Q: What does ML-HSE give for Li₃YSc₂Se₆ (space group P3m1, No. 156)?
A: The predicted band-gap energy is 2.12 eV.

Task: estimate the ML-HSE result for La₆SnO₁₂ (space group P1̄, No. 2).
Answer: predicted band-gap energy 0.68 eV

Q: What does ML-HSE give for YBRhGe₂ (space group I4̄m2, No. 119)?
A: The predicted band-gap energy is 0.00 eV.

Task: estimate the ML-HSE result for Sn₁₂Si₂IrTaO₃₂ (space group Fmmm, No. 69).
Answer: predicted band-gap energy 1.47 eV

Task: estimate the ML-HSE result for Sc₆As₄O₁₅ (space group P1̄, No. 2).
Answer: predicted band-gap energy 4.44 eV

Task: estimate the ML-HSE result for C₁₀H₂Ag₄O₈ (space group P2₁/c, No. 14).
Answer: predicted band-gap energy 3.03 eV

Task: estimate the ML-HSE result for ordered Sn₀.₁₂₅Ge₀.₈₇₅O₂ (space group Fm3̄m, No. 225).
Answer: predicted band-gap energy 3.50 eV

Task: estimate the ML-HSE result for LaYScAlO₆ (space group Pc, No. 7).
Answer: predicted band-gap energy 6.34 eV